Properties predicted by machine learning for known or invented materials:

Al4 Ga4 Pt3 Sc1 Yb2 (#58)
functional: ML-r²SCAN
imaginary part of the dielectric function at 633 nm: 20

Ba1 Ga2 Mo12 Si1 (#47)
functional: ML-r²SCAN
imaginary part of the dielectric function at 633 nm: 30

In5 Mg4 Ru1 (#123)
functional: ML-r²SCAN
imaginary part of the dielectric function at 633 nm: 24

Al3 La2 Rh4 (#191)
functional: ML-r²SCAN
imaginary part of the dielectric function at 633 nm: 19